Machine-learning estimates, not calculations

When the nearest-neighbour pair of a single F interstitial and Sr at a site normally held by Y in bixbyite Y2O3 is calculated with ML-predicted HSE06, the binding energy (positive if they attract) (Sr_Y(-1) + F_i(0) → Sr_Y–F_i(-1)) is 0.37 eV.
When Hf-site C with an adjacent Hf vacancy carrying total charge -4 in monoclinic HfO2 is calculated with ML-estimated r2SCAN, the rate-limiting migration barrier is 3.7 eV.
We ran ML-estimated HSE06 on substitutional N on the C sublattice paired with a K_i interstitial in 4H-SiC (remark: shallow levels aren't counted) and found that its energy of the +2/0 transition above the valence band top is 2.68 eV.
We ran ML-predicted HSE06 on the Hf_Al-Mn_i complex in 2H-AlN and found that its charge-neutral pair binding energy is 1.05 eV.